# A fitted model's guesses for known or invented materials (not calculations)

| formula | theory | remark | estimated Eg (Tauc) [eV] |
|---|---|---|---|
| non-crystalline Si-Bi-O-N (cation ratio Si:Bi = 79:21, N/(N+O) = 0.15) | ML-r²SCAN with HSE06's shift | a learned potential made the glass; this method failed a lab check | 4.24 |